WRh₄P₂ (C2/m, monoclinic) by ML-r2SCAN meta-GGA → reflectance (550 nm) 57.1 %
BaCaFe₃Ag₁₀Ir (P3m1, trigonal) by ML-r2SCAN meta-GGA → reflectance (550 nm) 61.2 %
Zr5Nb14Zn7Co (P41212) by ML-r2SCAN meta-GGA → reflectance (550 nm) 58.2 %
WRhIr₂ (Ama2, orthorhombic) by ML-r2SCAN meta-GGA → reflectance (550 nm) 59.9 %